Surrogate-model predictions

Q: What does ML-r2SCAN+rVV10 give for Mg(0001) on top of TaN-ended ε-TaN-type TaN(0001) (remark: this method has passed no lab check, and failed one on pairs that react)?
A: The W_sep is 2.8 J m-2.